# Properties predicted by machine learning (not simulated directly)

ML-r2SCAN predicts that CdZr2HfHo4Tb4 (space group No. 216) has a shear modulus of 28.9 GPa.

ML-r2SCAN predicts that Pt2W (space group No. 11) has a shear modulus of 131 GPa.

ML-r²SCAN+rVV10 predicts that CsAsS2 (space group No. 12) has a shear modulus of 6.9 GPa.

ML-r²SCAN+rVV10 gives AgPdBaSb2 (space group No. 129) a shear modulus of 28.3 GPa.

ML-r2SCAN predicts that TaGa3N4 (space group No. 186) has a shear modulus of 97 GPa.

ML-r2SCAN gives Ru6InAl2Zr3 (space group No. 6) a shear modulus of 89 GPa.

ML-r²SCAN+rVV10 gives CoBe2S3 (space group No. 44) a shear modulus of 52 GPa.

ML-r²SCAN+rVV10 gives BiY2As (space group No. 194) a shear modulus of 43.6 GPa.